| formula | symmetry | theory | R(550 nm) [%] |
|---|---|---|---|
| Ag3AuCa2Si4 | P-4m2 | ML-DFT (r2SCAN) | 45 |